ML estimates for known or invented materials (not calculations):

RhPt3Pd3Ni21Y4 (I-42m, #121) | ML-revTPSS | energy of formation -0.28 eV/atom
Ni2Pt8Zn (C2/m) | ML-DFT (r2SCAN) | energy of formation -0.17 eV/atom
PuPtBaS3 (Cmcm, #63) | ML-r²SCAN+rVV10 | energy of formation -1.77 eV/atom
Y3Pr2Si4 (Pnma, #62) | ML-DFT (r2SCAN) | energy of formation -0.83 eV/atom
PNbO4F2 (Pmmn, #59) | ML-r²SCAN+rVV10 | energy of formation -2.81 eV/atom
SnIn3CdAs5 (C222, #21) | ML-r²SCAN+rVV10 | energy of formation -0.27 eV/atom
ReNi2Ti (P4/mmm, #123) | ML-DFT (r2SCAN) | energy of formation -0.24 eV/atom
Ag3Ga3Al2Na2Br20 (I-4, #82) | ML-r²SCAN+rVV10 | energy of formation -1.03 eV/atom